junction between InxGa1−xAs (x = 0.8125) and InxAl1−xSb (x = 0.1875) on AlSb(001) by ML-HSE06 with spin–orbit coupling (remark: this method failed a lab check) -> Ev(In0.8125Ga0.1875As) - Ev(In0.1875Al0.8125Sb) -0.16 eV